Provenance: each value below was estimated by a machine-learned model emulating the named method, and none was calculated or measured. Some random noise has been added.

What does ML-r2SCAN meta-GGA give for the best-site segregation energy (interface minus semiconductor interior) of substitutional boron on the Si site located at the Si(111)/V3Pd boundary (remark: an idealized interface)? -0.5 eV.
For reference, the ML-HSE06 hybrid DFT pair binding energy (positive means attraction) for neutral pair from neutral constituents for the In–Y complex (InSi–YGe) in zincblende Si<sub>0.5</sub>Ge<sub>0.5</sub> (ordered alloy) is about 0.5 eV.
We report the ML-r2SCAN meta-GGA interface segregation energy (lowest-energy interface site minus semiconductor bulk site) for an interstitial aluminum atom located at the Si(111)/YPb2 boundary (remark: an idealized interface) as about -2.11 eV.
Evaluating the total binding energy for the vacancy-centred AsIn3V cluster in α-Ge (remark: all defects neutral) with ML-HSE06 hybrid DFT gives 4.15 eV.
The short answer is that the ML-HSE06 hybrid DFT binding energy of the added interstitial for a vacancy decorated with four Mg on adjacent substitutional sites in germanium (Ge) after capturing an interstitial copper atom (remark: all defects neutral) is 1.8 eV.
In ML-r2SCAN meta-GGA, the interfacial dopant segregation energy associated with an interstitial iron atom at the junction of NiGa and SiGe(001) (remark: an idealized interface) is -2.7 eV.
Estimated total vacancy-dopant binding energy for a complex of one vacancy and one Se and three Sn on adjoining lattice sites in diamond-cubic Ge (Fd-3m) (remark: all defects neutral) (ML-HSE06 hybrid DFT): about 4.2 eV.
Note that the ML-r2SCAN meta-GGA relaxed separation energy per unit area for CrB-type VB(111) covered first with 5.7 atoms of manganese per square nanometre and then with Au(001) (remark: not checked against measurements) is about 3.1 J/m^2.
In ML-HSE06 hybrid DFT, the binding energy (positive if they attract) (between neutral defects) associated with P_Ge-Na_Ge in diamond-cubic Ge is about 1.8 eV.
Here the binding energy for neutral defects (positive = bound) for a substitutional In atom next to a substitutional Sn atom in Si is given by ML-HSE06 hybrid DFT as about -0.2 eV.
Method: ML-r2SCAN meta-GGA; property: dopant segregation energy (positive if the dopant prefers the semiconductor interior to every interface site); structure: the antimony-on-Si substitution at the interface of Si(110) with an overlayer of ScAg (remark: an idealized interface); value: -1.4 eV.
Note that the ML-r2SCAN meta-GGA best-site segregation energy (interface minus semiconductor interior) for the S_i defect at the junction of Nb (bcc) and Si(001) (remark: an idealized interface) is -2.1 eV.
In the ML-HSE06 hybrid DFT description of a Li interstitial defect adjacent to a H-on-N substitution in B1 N1 (F-43m), the binding energy (positive if they attract) (between neutral defects) is 3.71 eV.
